Compound  Space group  System  Functional  Remark  Result
interface of BiYO3 with PbSnO3, (001) orientation, at the in-plane lattice constant of BiYO3  -  -  an ML model of a dielectric-dependent hybrid+SOC  this method failed a lab check  electron barrier from the first layer into the second layer -1.0 eV
trigonal F6S  #164  -  ML-DD-r2SCANH  -  estimated band gap 11.3 eV
NaLiGe  R-3m  (10-11) surface  an ML model of the study of adsorption in HSE06 (starting from r2SCAN's structures)  -  CO adsorption energy (HSE06) -0.5 eV
C14H14N2O6Sn  C2/c  -  ML-r2SCAN+rVV10  -  estimated band gap 3.2 eV
Cd2In2O5  Ima2  -  ML-DFT-r2SCAN  -  bulk modulus K 134 GPa
β-Al0.25In0.5Ga1.25O3/β-In0.5Ga1.5O3 on β-Al0.5In0.25Ga1.25O3(010)  -  -  an ML model of a dielectric-dependent hybrid+SOC  this method failed a lab check  hole barrier from the first layer into the second layer 0.1 eV
a-ScErO3/GaN insulator-semiconductor interface  -  -  ML-r2SCAN with hybrid band edges  a learned potential made the glass; this method failed a lab check; 4f levels left out  conduction-edge offset (barrier for electrons) 1.6 eV
V9Te8  P1  interstitial Te  ML-r2SCAN with HSE06 band edges  further charges may be stable  charge-state transition level (+/0) referenced to the VBM 0.4 eV
film of R-3 BaSnF6(11-20) on R-3m Sr2NI(0001)  -  -  ML-r2SCAN+rVV10 with HSE06 band edges  -  hole barrier from the film into the substrate -5.3 eV
ScN(001)/TiN(001) interface  -  -  ML-r2SCAN+rVV10 with HSE06 band edges  -  electron injection barrier -0.4 eV
YSb on AlN(000-1)  -  -  ML-r2SCAN with HSE06 band edges  this method failed a lab check  electron injection barrier 2.4 eV
V2AlC on AlGaSb2(110)  -  -  ML-DFT-r2SCAN  -  specific interfacial energy 1.1 J/m2